Surrogate-model predictions

crystal  functional  W_sep [J/m^2]
Ta₃B₂ (111)/Cd (101̄0) junction  estimated r2SCAN+rVV10  2.64
Sb₂Te (0001)/Mg (0001) junction  estimated r2SCAN+rVV10  0.64